Predictions of a model fitted to DFT for materials that may not exist

Crystal  Symmetry  Method  Predicted band gap [eV]
Mg₂CoNb₂O₈  C2/c  ML-HSE06  3.92
In₃₁TcTe₁₆O₃₂  P1  ML-HSE06  1.19